Estimated by a model fitted to DFT

C (Fd-3m), N on C's site next to interstitial Cu; surrogate HSE06; binding energy for neutral defects (positive = bound) 3.09 eV